Machine-learning estimates, not calculations

Crystal & Functional & Remark & Work of interfacial separation [J/m²] \\
\hline
Zr$_3$Te(100) on top of Ba$_2$OTe(001) & estimated r2SCAN+rVV10 & this method failed a lab check: work of separation & 0.88 \\
SrNiF$_6$(11$\bar{2}$0) on top of YPO$_4$(100) & estimated r2SCAN+rVV10 & - & 0.41 \\
YB$_4$(100) on top of TaSi$_2$(0001) & estimated r2SCAN+rVV10 & - & 2.94 \\
BaTe$_2$(112) on top of Ag$_2$SiS$_3$(001) & estimated r2SCAN+rVV10 & - & 0.55 \\